Within ML-DFT-r2SCAN, YAg$_{3}$Zn [P2$_{1}$/m] is found to have a minimum unscreened plasma frequency of 3.64 eV.
Within ML-DFT-r2SCAN, Bi$_{5}$Fe$_{3}$O$_{13}$ [P6$_{3}$/m] is found to have a second-order elastic constant C$_{11}$ of 144 GPa.
Zn$_{2}$SnGeP$_{4}$ [I$\bar{4}$] was studied in ML-HSEsol, of the electrons alone, at long wavelengths, where its n equals 3.12.
Zr$_{3}$Co$_{2}$Pd$_{2}$Sn$_{3}$ [I$\bar{4}$m2] was studied in ML-DFT-PBEsol, where its E(lowest non-FM order) − E(FM) equals -7 meV per magnetic atom.